{"compound": "rubidium ytterbium oxide (RbYbO2)", "space_group": "R-3m, no. 166", "system": "evaluated at temperature T = 300 K", "method": "ML-r2SCAN meta-GGA", "phonon thermal conductivity [W m⁻¹ K⁻¹]": 9.7}
{"compound": "Sn3TiRb3Cs9O14(010) surface", "space_group": "P-1, no. 2", "method": "ML-r2SCAN meta-GGA", "filled surface-state position with respect to the VB maximum [eV]": 0.200}